ML estimates for known or invented materials:

ML-r2SCAN+rVV10 run on vanadium(V) oxide (V2O5) (P21/m, No. 11) finished: E_form = -2.5 eV/atom
ML-r2SCAN+rVV10 run on AlP(110)/Yb(111) interface (remark: this method failed a lab check) finished: work of separation W_sep = 2.0 J m-2
ML-r2SCAN+rVV10 with HSE06 band edges run on film of Pd(001) on layered boron nitride-type BN(0001) finished: n-type Schottky barrier = 3.2 eV
ML-HSE06 run on Gd7PrNb8O32 (C2) (remark: 4f levels left out) finished: estimated electronic band gap = 5.3 eV